Estimated by a model fitted to DFT

At the ML-HSE06 level, Be on the Hf sublattice as a nearest neighbour of an empty Hf lattice site in monoclinic HfO2 shows a pair binding energy (Be_Hf(-2) + v_Hf(0) → Be_Hf–v_Hf(-2)) of 1.1 eV.
According to estimated HSE06, the nearest-neighbour pair of a single N vacancy and an extra Mn atom between lattice sites in wurtzite GaN has an equilibrium binding energy at the valence band's top of -1.52 eV.
According to estimated HSE06, Mo on B's site next to Nb on B's site in c-BAs has a binding energy (positive if they attract) (Mo_B(0) + Nb_B(0) → Mo_B–Nb_B(0)) of 0.48 eV.
At the ML-predicted HSE06 level, a nearest-neighbor pair of a vacancy on the silicon site and zinc at a silicon site in hafnon (HfSiO4) shows an energy lowering upon pairing, Zn_Si(0) + v_Si(0) → Zn_Si–v_Si(0) of 1.34 eV.
At the ML-predicted HSE06 level, a nearest-neighbor pair of phosphorus at an oxygen site and sodium substituting for magnesium in B1 MgO shows a binding energy (positive if they attract) (Fermi level at mid-gap) of -0.26 eV.
At the surrogate HSE06 level, a complex of a C_i interstitial and a lithium atom at an interstitial site in diamond cubic Si (space group Fd-3m) shows a charge-neutral pair binding energy of 1.34 eV.
According to ML-HSE06, the As_N substitutional defect and substitutional Zr on the B site side by side in cubic BN has an energy released by the reaction As_N(+2) + Zr_B(+1) → As_N–Zr_B(+3) of -0.51 eV.
According to estimated HSE06, the 1NN complex of F on the Si sublattice with the Na interstitial in SiGe, ordered as zinc blende (the real alloy is random) has an energy gain upon F_Si(+1) + Na_i(+1) → F_Si–Na_i(+2) of 0.46 eV.
At the ML-predicted HSE06 level, the Ti_Si-Y_Si complex in beta-Si3N4 shows a complex binding energy, Ti_Si(-2) + Y_Si(-1) → Ti_Si–Y_Si(-3) of -0.87 eV.
According to ML-predicted HSE06, Ca substituting for Zr and one Hf atom in place of a host Zr atom side by side in monoclinic ZrO2 has a binding energy (positive if they attract) (Ca_Zr(-2) + Hf_Zr(0) → Ca_Zr–Hf_Zr(-2)) of 0.02 eV.
According to ML-predicted HSE06, C on O's site next to interstitial Ni in A-La2O3 has a pair binding energy at total charge 0 of 1.3 eV.
At the ML-HSE06 level, a complex of substitutional Mg on the Ga sublattice and Sr at a Ga site in zinc-blende GaAs shows a complex binding energy for total charge 0 of 0.38 eV.
At the estimated HSE06 level, the Ag_Hf-Te_O complex in Hf0.5Zr0.5O2 in hafnia's polar orthorhombic form, with Hf and Zr in alternate (001) planes shows a binding energy (positive if they attract) (Ag_Hf(-1) + Te_O(+6) → Ag_Hf–Te_O(+5)) of 3.91 eV.
At the surrogate HSE06 level, interstitial Ni and a single Fe interstitial on neighbouring sites in 4H-SiC shows a binding energy in the neutral charge state of 0.62 eV.
According to ML-HSE06, the Sr_Al-Na_i complex in α-Al2O3 has a complex binding energy for total charge +1 of 0.41 eV.
According to ML-predicted HSE06, a nearest-neighbor pair of the La vacancy and the La vacancy in rhombohedral LaAlO3 has a binding energy of the neutral pair of 1.4 eV.
At the ML-predicted HSE06 level, the Co_i-Li_i pair in InGaZnO4 (space group P2/m) (an ordered alloy) shows a fixed-charge binding energy for Co_i(+2) + Li_i(+1) → Co_i–Li_i(+3) of -0.59 eV.
At the ML-HSE06 level, the Cl interstitial as a nearest neighbour of the O interstitial in zinc-blende GaSb (space group F-43m) shows a binding energy (positive if they attract) (Cl_i(+1) + O_i(0) → Cl_i–O_i(+1)) of 0.42 eV.
At the estimated HSE06 level, the Si_C-Sn_C complex in cubic diamond (C) shows a neutral complex dissociation energy of -3.18 eV.
According to ML-predicted HSE06, a nearest-neighbor pair of interstitial F and Ti replacing a Sn atom in rutile SnO2 has a binding energy (positive if they attract) (Ti_Sn(0) + F_i(-1) → Ti_Sn–F_i(-1)) of 0.33 eV.
At the ML-predicted HSE06 level, a complex of carbon on the nitrogen site and a zinc atom occupying an aluminum site in wurtzite AlN shows a fixed-charge binding energy for C_N(+1) + Zn_Al(+1) → C_N–Zn_Al(+2) of 2.45 eV.
According to ML-HSE06, Se on O's site next to a vacancy of Zn in wurtzite ZnO has a fixed-charge binding energy (q = -2) of 1.01 eV.
According to surrogate HSE06, I on P's site next to interstitial C in zinc-blende GaP has a charge-conserving binding energy for I_P(+2) + C_i(0) → I_P–C_i(+2) of 0.3 eV.
At the estimated HSE06 level, sodium at an indium site paired with rhenium on the indium site in bixbyite In2O3 (space group Ia-3) shows an association energy for Na_In(-2) + Re_In(+3) → Na_In–Re_In(+1) of 2.49 eV.